Estimates for ideal, clean interfaces

With ML-predicted r2SCAN+rVV10, we obtain for Fm-3m Ir(110) on P63/m LaBr3(10-10) (remark: this method failed a lab check: work of separation) a work of separation of 0.81 J/m².
Calculations on tetragonal WSi2(110)/tetragonal LaOF(100) with ML-predicted r2SCAN+rVV10 (remark: this method failed a lab check: work of separation) yield a work of separation of 1.22 J/m².